Crystal & Space group & Functional & Splitting between the top valence band and the next same-spin band [eV] \\
\hline
PbUO3 & Imma & ML-r2SCAN+U & 0.04 \\
Co₂F₁₆Fe₃O₂Zn₄ & C2/m & ML-r2SCAN+U & 0.13 \\
KSr3VHgAs2O12 & C2/m & ML-r2SCAN & 0.06 \\
CrMg₂O₁₁V₃ & P1̄ & ML-r2SCAN+U & 0.04 \\
Cr₂KMn₄O₁₄W & Cmmm & ML-r2SCAN+U & 0.19 \\
KTl2GdBr6 & R3 & ML-r2SCAN+U & 0.11 \\
MgCo2(AsO4)2 & P21/c & ML-r2SCAN+U & 0.00 \\
Cd₂IrO₆Yb & P1̄ & ML-r2SCAN & 0.09 \\
Gd2TaSn2PdBr18 & P-1 & ML-r2SCAN & 0.23 \\
CrCu₃In₂O₆ & P6₃/mcm & ML-r2SCAN+U & 0.00 \\
Hg₂K₂MoO₆ & C2/m & ML-r2SCAN & 0.13 \\
Ba₄Cr₃F₂₈Sc₄Si & Imma & ML-r2SCAN+U & 0.03 \\